Estimates, from a fitted model

Columns: ML-estimated bulk modulus [GPa]; ML-estimated volume per atom [Å³]; ML-estimated modulus of elasticity [GPa]; ML-estimated indentation hardness [GPa]
AgO2Zn, 113, 12.2, 86, 4.6
LiMn1.92Fe0.08O4, 122, 10.1, 112, 7.0
Li2NiO6Os (Fm-3m), 108, 9.7, 136, 6.3
NiO3Sn, 185, 10.9, 217, 8
PdNi0.2Co0.8O2, 203, 10.6, 178, 7.9
CMo2Si, 250, 12.4, 320, 8
Ni0.97O0.03, 189, 10.9, 215, 1.4
Na2NiSO5, 64, 11.8, 78, 3.4
As15K, 25.8, 25, 38.4, 2.0
LuMn6Sb4, 59, 19.3, 101, 3.4
SrV2Fe2O8, 74, 12.9, 99, 6.3
Ag0.84Ni0.16Te2, 47.5, 27, 50, 1.6
BC3V6, 259, 10.1, 389, 19
Hg2O7Ta2, 172, 13.1, 172, 7.2
PTl, 55, 26, 62, 2.2
ErOs4P12, 196, 15.3, 260, 12
Gd5Si2.98Ge1.02, 71, 24, 111, 4.5
Bi3Pt, 72, 28, 58, 2.2
F2, 4.01, 15.2, 8.9, 0.52
WZn2, 169, 14.5, 223, 5.7
RbSr0.1Ca0.9F3 (Pm-3m), 48.2, 18.1, 66, 1.1
Mg0.07Fe0.93O, 160, 10.2, 146, 5.7
AlFe3Ni5, 157, 11.8, 177, 2.7
GdSn3Pd (I4mm), 76, 24, 82, 2.7
Fe8Hf3S2Sb3Zr5, 144, 16.5, 186, 8
CsFeS4Si, 21.9, 26, 29.5, 1.9
K0.8Co0.128Fe1.472Se2, 23.6, 24, 31.1, 1.6
Ir0.34Os0.66, 383, 14.0, 603, 5.5
Rb0.7802Na0.0498Fe1.72Se2, 23.4, 25, 30.6, 1.7
Mg0.12Mn0.88Cr2O4, 199, 10.7, 181, 12
Mg4O11SiV2, 115, 11.1, 165, 9
Sm1.87Bi0.13Ir2O7, 198, 12.4, 189, 11